Output of a DFT surrogate for materials that may not exist:

[ML-r2SCAN meta-GGA] glassy TiTeS (atomic ratio Ti:Te:S = 20:56:24) (remark: a learned potential made the glass): dielectric constant κ (static) = 27.6
[ML-r2SCAN meta-GGA] glassy GaBiS (atomic ratio Ga:Bi:S = 31:3:66) (remark: a learned potential made the glass): dielectric constant κ (static) = 10.2
[ML-r2SCAN meta-GGA] glassy Si–Al–Ca–O–N (19.7 at.% Si, 13.6 at.% Al, 7.8 at.% Ca, 41.2 at.% O and 17.7 at.% N) (remark: a learned potential made the glass): dielectric constant κ (static) = 8.5
[ML-r2SCAN meta-GGA] amorphous Sr59Hf37Y4 oxide (remark: a learned potential made the glass): dielectric constant κ (static) = 14.6
[ML-r2SCAN meta-GGA] amorphous La36Nb29Al18Si17 oxide (remark: a learned potential made the glass): dielectric constant κ (static) = 16.9
[ML-r2SCAN meta-GGA] glassy Al–Sc–Hf–O–N (19.6 at.% Al, 18.7 at.% Sc, 5.2 at.% Hf, 33.9 at.% O and 22.6 at.% N) (remark: a learned potential made the glass): dielectric constant κ (static) = 16.7
[ML-r2SCAN meta-GGA] amorphous As17Ga9P10Se64 (remark: a learned potential made the glass): dielectric constant κ (static) = 11.7
[ML-r2SCAN meta-GGA] glassy Ba–Ti–O (23 at.% Ba, 18 at.% Ti and 59 at.% O) (remark: a learned potential made the glass): dielectric constant κ (static) = 15.2
[ML-r2SCAN meta-GGA] amorphous Ge36Sb10Se54 (remark: a learned potential made the glass): dielectric constant κ (static) = 19.2
[ML-r2SCAN meta-GGA] glassy Al–Zr–O–N (34.8 at.% Al, 8.7 at.% Zr, 30.5 at.% O and 26 at.% N) (remark: a learned potential made the glass): dielectric constant κ (static) = 13.0
[ML-r2SCAN meta-GGA] glassy Si–Al–B–Bi–O (23.3 at.% Si, 7.4 at.% Al, 3.2 at.% B, 1.4 at.% Bi and 64.7 at.% O) (remark: a learned potential made the glass): dielectric constant κ (static) = 4.64
[ML-r2SCAN meta-GGA] glassy FeSiOH (atomic ratio Fe:Si:O:H = 7:24:11:58, density 1.978 g/cm³) (remark: a learned potential made the glass): dielectric constant κ (static) = 6.75